# ML estimates for possibly hypothetical materials

## NbFeC2(310) surface [#141]
ML-r²SCAN results
specific surface energy: 1.53 J/m^2

## amorphous Zr81Al9B10 (at.%)
ML-r²SCAN results
remark: a learned potential made the glass
energy of formation from the elements: -0.07 eV/atom

## scheelite-structured SrMoO4(001)–Pt3Sn(111) interface
ML-r2SCAN+rVV10 with HSE06 band edges results
electron Schottky barrier: 1.35 eV

## P63mc CdBr2(0001) [4H polytype] on P-3m1 CaCd2As2(0001)
ML-r2SCAN+rVV10 with HSE06 band edges results
VBM of CdBr2 relative to CaCd2As2: -3.91 eV

## BiSnSbO6 [P312]
ML-r²SCAN results
bulk elastic modulus: 146 GPa

## Cs2Y2Ge2Mo9O24 [#156]
ML-HSE results
estimated band-gap energy: 1.92 eV

## TcTl2Cl2F4 [#12]
ML-r2SCAN+rVV10 results
estimated band-gap energy: 2.18 eV

## TaAlO4 [#88], oxygen monovacancy (V_O)
ML-DD-RSH-CAM results
remark: further charges may be stable
(+/0) level relative to the valence band maximum: 5.07 eV